Machine-learning estimates, not calculations

Pnnm NiSb2(110) on P-421m BaTe3(001) was studied in estimated r2SCAN+rVV10 (remark: this method failed a lab check: work of separation), where its work of separation (WoS) equals 0.8 J m-2.